Estimated by a model fitted to DFT

With estimated r2SCAN+rVV10, we obtain for cubic PdCu3 (100) with a 1T-PtTe2 (0001) overlayer a work of separation per unit area of 1.65 J m⁻². With estimated r2SCAN+rVV10, we obtain for orthorhombic Pb3O4 (100) with a hexagonal NbSi2 (10-10) overlayer (remark: this method failed a lab check: work of separation) a work of separation per unit area of 2.9 J m⁻². Calculations on hexagonal Dy (0001) with a tetragonal NbP (101) overlayer with estimated r2SCAN+rVV10 yield a work of separation per unit area of 3.89 J m⁻². Calculations on cubic Cu3Au (110) with a hexagonal LaZn5 (0001) overlayer with estimated r2SCAN+rVV10 yield a work of separation per unit area of 2.93 J m⁻². Calculations on trigonal GeO2 (10-11) with a B2 SmRh (110) overlayer with estimated r2SCAN+rVV10 (remark: this method failed a lab check: work of separation) yield a work of separation per unit area of 2.87 J m⁻². Calculations on monoclinic LuNbO4 (010) with a monoclinic Zn3Mo2O9 (001) overlayer with estimated r2SCAN+rVV10 yield a work of separation per unit area of 1.27 J m⁻². With estimated r2SCAN+rVV10, we obtain for Fm-3m Cu(111) on P63/mmc Tl(10-11) a work of separation per unit area of 1.73 J m⁻². Calculations on orthorhombic Cr3C2 (001) with a monoclinic Co2Al9 (001) overlayer with estimated r2SCAN+rVV10 yield a work of separation per unit area of 4.32 J m⁻². With estimated r2SCAN+rVV10, we obtain for rhombohedral PdCoO2 (0001) with a D03 LaMg3 (110) overlayer a work of separation per unit area of 4.91 J m⁻². With estimated r2SCAN+rVV10, we obtain for tetragonal MgF2 (110) with a cubic GaSb (110) overlayer a work of separation per unit area of 0.23 J m⁻². With estimated r2SCAN+rVV10, we obtain for monoclinic HgCdO2 (100) with a t-HfO2 (101) overlayer a work of separation per unit area of 1.69 J m⁻². With estimated r2SCAN+rVV10, we obtain for Hf(0001) on Al-ended Nb2AlC(0001) (211 MAX structure) (remark: this method has passed no lab check, and failed one on pairs that react) an interface separation energy of 3.75 J m⁻². Calculations on orthorhombic LaAsTe (101) with a cubic LaMg2 (100) overlayer with estimated r2SCAN+rVV10 (remark: this method failed a lab check: work of separation) yield a work of separation per unit area of 1.23 J m⁻². Calculations on rhombohedral KLaS2 (10-14) with a TaN (11-20) (P-62m) overlayer with estimated r2SCAN+rVV10 (remark: this method failed a lab check: work of separation) yield a work of separation per unit area of 0.74 J m⁻². With estimated r2SCAN+rVV10, we obtain for tetragonal Fe2B (001) with an orthorhombic IrGe (011) overlayer a work of separation per unit area of 3.3 J m⁻². Calculations on ilmenite-type CaSnO3 (01-12) with a trigonal Nd2O2Se (01-11) overlayer with estimated r2SCAN+rVV10 yield a work of separation per unit area of 1.28 J m⁻². With estimated r2SCAN+rVV10, we obtain for P4/nmm SrHBr(001) on P42/mnm ZnSb2O6(100) a work of separation per unit area of 0.34 J m⁻². Calculations on tetragonal BaS3 (100) with a hexagonal TaSi2 (0001) overlayer with estimated r2SCAN+rVV10 (remark: this method failed a lab check: work of separation) yield a work of separation per unit area of 1.78 J m⁻². Calculations on Fd-3m YNi2(100) on I4/mmm In(001) with estimated r2SCAN+rVV10 yield a work of separation per unit area of 2.48 J m⁻². With estimated r2SCAN+rVV10, we obtain for hexagonal Hf (0001) with a tetragonal Zr3Si (110) overlayer a work of separation per unit area of 3.76 J m⁻². With estimated r2SCAN+rVV10, we obtain for zircon-type HfSiO4 (100) with an orthorhombic KAs (010) overlayer a work of separation per unit area of 0.55 J m⁻². Calculations on orthorhombic Ag3PS4 (010) with a tetragonal HfH2 (112) overlayer with estimated r2SCAN+rVV10 (remark: this method failed a lab check: work of separation) yield a work of separation per unit area of 1.35 J m⁻². Calculations on trigonal IrGe4 (10-11) with a cubic ScAl3 (110) overlayer with estimated r2SCAN+rVV10 yield a work of separation per unit area of 2.12 J m⁻². With estimated r2SCAN+rVV10, we obtain for tetragonal CuAu (101) with a cubic Laves phase NdMg2 (110) overlayer a work of separation per unit area of 2.52 J m⁻².